A fitted model's guesses for possibly hypothetical materials:

compound; symmetry; case; functional; remark; result
a-Ti0.42Li0.36Al0.22O1.35; -; -; ML-DFT-r2SCAN; a learned potential made the glass; dielectric constant κ (static) 16.1
Ca4SnS5 (001) surface; C2/m; -; ML-DFT-r2SCAN; -; ionization potential 5.02 eV
Cs2Ti2P4N6O29; Pm; -; ML-r2SCAN+rVV10; -; static εr 6.8
(SiO2)0.985(Ta2O5)0.015 glass; -; -; ML-DFT-r2SCAN; a learned potential made the glass; per-atom formation energy -2.92 eV atom⁻¹
Mg5OS4; I4/mmm; fluorine replacing oxygen, at the allowed chemical potentials that minimize its formation energy; ML-r2SCAN with HSE06 band edges; further charges may be stable; E_form (EF at midgap) -0.68 eV
YScAl3Si2; Cm; -; ML-DFT-r2SCAN; -; electrical resistivity at 300 K 16.1 uOhm cm
C6H9CdCl2N3S; P-1; -; ML-r2SCAN+rVV10; -; modulus of rigidity (G) 6.6 GPa
junction between cadmium selenide and cadmium telluride on CdSe0.6875Te0.3125(110); -; -; ML-HSE06 with spin–orbit coupling; this method failed a lab check; conduction band offset (CdTe relative to CdSe) 0.86 eV